Surrogate-model predictions

surrogate r²SCAN+rVV10 gives Li(110) on YAlO3(100) (orthorhombic perovskite structure) (remark: this method failed a lab check: a work of adhesion's change between two substrates) a W_sep of 1.34 J/m2.
surrogate r²SCAN+rVV10 predicts that the tetragonal OsAl2(110)/tetragonal BaAl2Te4(100) interface has a W_sep of 1.3 J/m2.
surrogate r²SCAN+rVV10 gives Pmc21 AlGaN2(010) [wurtzite (10-10)] on Pnma GdAlO3(110) a W_sep of 2.16 J/m2.
surrogate r²SCAN+rVV10 predicts that Ga(010)/rutile-structured IrO2(110) (remark: this method has passed no lab check, and failed one on pairs that react) has a W_sep of 2.61 J/m2.
surrogate r²SCAN+rVV10 predicts that the monoclinic TaSe3(10-1)/cubic RhSi(100) interface has a W_sep of 0.56 J/m2.
surrogate r²SCAN+rVV10 predicts that Pbcn W2C(010) on Pa-3 MgTe2(110) (remark: this method failed a lab check: work of separation) has a W_sep of 2.3 J/m2.
surrogate r²SCAN+rVV10 gives the hexagonal Nb2AlC(10-10)/hexagonal Ti2GaC(10-10) interface a W_sep of 4.81 J/m2.
surrogate r²SCAN+rVV10 predicts that the tetragonal In(001)/cubic InAs(100) interface (remark: this method failed a lab check: work of separation) has a W_sep of 1.02 J/m2.
surrogate r²SCAN+rVV10 gives Cmc21 Mg2PN3(100) on Fm-3m Rb2O(111) a W_sep of 0.48 J/m2.
surrogate r²SCAN+rVV10 gives the cubic Mo3Ge(100)/tetragonal AgAuF4(100) interface (remark: this method failed a lab check: work of separation) a W_sep of 4.25 J/m2.
surrogate r²SCAN+rVV10 predicts that Pnma Sb2Se3(100) on F-43m ZnSe(110) has a W_sep of 0.3 J/m2.
surrogate r²SCAN+rVV10 gives the cubic Fe(100)/rhombohedral TeO3(11-20) interface (remark: this method failed a lab check: work of separation) a W_sep of 3.84 J/m2.
surrogate r²SCAN+rVV10 predicts that the cubic Ca(111)/trigonal MgAl2C2(0001) interface (remark: this method failed a lab check: work of separation) has a W_sep of 0.85 J/m2.
surrogate r²SCAN+rVV10 predicts that Cmcm TaB(010) on Fm-3m Pb(100) has a W_sep of 2.98 J/m2.
surrogate r²SCAN+rVV10 predicts that the orthorhombic Ni2Ge(001)/hexagonal Ru(10-10) interface has a W_sep of 4.34 J/m2.
surrogate r²SCAN+rVV10 predicts that the cubic Cu(110)/orthorhombic Sc2Te3(001) interface (remark: this method failed a lab check: work of separation) has a W_sep of 1.21 J/m2.
surrogate r²SCAN+rVV10 predicts that V(110) on MgB-ended MgB2(10−14) (aluminium diboride structure) (remark: this method has passed no lab check, and failed one on pairs that react) has a W_sep of 3.82 J/m2.
surrogate r²SCAN+rVV10 predicts that the orthorhombic NaMgF3(010)/cubic Cu3TaS4(100) interface has a W_sep of 0.64 J/m2.
surrogate r²SCAN+rVV10 gives the tetragonal ZrS(001)/cubic TaIr3(100) interface a W_sep of 2.39 J/m2.
surrogate r²SCAN+rVV10 predicts that Pnnm RuSb2(010) on P63mc AlN(10-10) has a W_sep of 1.29 J/m2.
surrogate r²SCAN+rVV10 predicts that the cubic PtAl(111)/cubic Yb(111) interface has a W_sep of 3.7 J/m2.
surrogate r²SCAN+rVV10 predicts that P63/mmc NiSb(10-10) on P4/mmm MnPt(110) has a W_sep of 2.24 J/m2.
surrogate r²SCAN+rVV10 gives Fm-3m Ca(111) on Fm-3m LaMg3(111) a W_sep of 1.29 J/m2.
surrogate r²SCAN+rVV10 predicts that the hexagonal Ti2GaN(0001)/orthorhombic Cu2GeTe3(010) interface has a W_sep of 2.71 J/m2.
surrogate r²SCAN+rVV10 gives the hexagonal Hf2S(0001)/rhombohedral MoB2(10-14) interface a W_sep of 4.27 J/m2.
surrogate r²SCAN+rVV10 predicts that the tetragonal Nb5Ge3(110)/cubic ZrO2(110) interface (remark: this method failed a lab check: work of separation) has a W_sep of 2.32 J/m2.
surrogate r²SCAN+rVV10 predicts that F-43m ErAuSn(110) on Pm-3m TlCl(110) has a W_sep of 1.19 J/m2.
surrogate r²SCAN+rVV10 gives the hexagonal La(0001)/orthorhombic ScSi(010) interface a W_sep of 1.88 J/m2.
surrogate r²SCAN+rVV10 predicts that the cubic LaSn3(110)/cubic ZnAl2S4(110) interface (remark: this method failed a lab check: work of separation) has a W_sep of 1.03 J/m2.
surrogate r²SCAN+rVV10 gives the cubic GaN(110)/TiO2(100) (P4_2/mnm) interface a W_sep of 0.58 J/m2.
surrogate r²SCAN+rVV10 predicts that the hexagonal LiPd(0001)/orthorhombic Y3GaO6(110) interface (remark: this method failed a lab check: work of separation) has a W_sep of 1.3 J/m2.
surrogate r²SCAN+rVV10 gives Au(001)/FeSi-structured RhSi(001) (remark: this method has passed no lab check, and failed one on pairs that react) a W_sep of 2.39 J/m2.